Surrogate-model predictions

crystal; symmetry; system; functional; remark; result
hafnon, HfSiO4; -; N_O-Cl_i complex; ML-HSE06; shallow levels aren't counted; transition level above valence band (+6/+4) 0.29 eV
4H-SiC; -; N in interstitial configuration [-3]; ML-predicted HSE06; -; hopping barrier for long-range diffusion 2.44 eV
wurtzite AlN; -; Mg on the Al site paired with a Be atom at an interstitial site; ML-estimated HSE06; shallow levels aren't counted; +1/-1 level below the conduction band minimum 1.09 eV
wurtzite GaN; P63mc; first-neighbour pair formed by the Na_Ga substitutional defect and Li occupying one Ga site; ML-estimated HSE06; shallow levels aren't counted; -2/-3 level, VBM-referenced 1.69 eV
monoclinic Ga2O3; -; As_Ga substitution paired with substitutional tellurium on the oxygen sublattice; surrogate HSE06; -; complex binding energy for total charge +6 -1.9 eV
o-HfO2; Pca21; Ca_Hf-F_O pair; estimated HSE06; -; binding energy of the complex formed via Ca_Hf(-2) + F_O(+1) → Ca_Hf–F_O(-1) 0.85 eV
zinc-blende ZnSe; -; Br_i carrying total charge -1; ML-estimated HSE06; -; activation energy for migration 0.83 eV
orthorhombic Si2N2O; -; complex of Ta on the Si sublattice and Sc occupying one Si site at nearest-neighbour separation; surrogate HSE06; -; binding energy (positive if they attract) (Sc_Si(-1) + Ta_Si(0) → Sc_Si–Ta_Si(-1)) 0.33 eV
C; Fd-3m; diffusing Fe interstitials carrying total charge +1, diamond-cubic; ML-estimated r2SCAN; -; migration enthalpy 1.83 eV
cuprite Cu2O; -; nearest-neighbour pair of substitutional N on the O site and Re on the Cu sublattice; surrogate HSE06; shallow levels aren't counted; location of ε(+1/0) above the valence band edge 1.56 eV
bulk 2H-MoS2; -; substitutional N on the S sublattice next to a P_Mo substitution; ML-estimated HSE06; -; binding energy (positive if they attract) (between neutral defects) 0.43 eV
bixbyite In2O3; -; Ga on In's site next to interstitial Mn; surrogate HSE06; shallow levels aren't counted; E_C − ε(+2/+1) 0.59 eV